Machine-learning estimates, not calculations

At the estimated hybrid DFT (HSE06) level, the complex formed by interstitial O and an interstitial Ni atom (O$_\text{i}$–Ni$_\text{i}$) in corundum (Al$_2$O$_3$) shows a binding energy (positive if they attract) (between neutral defects) of 1.77 eV.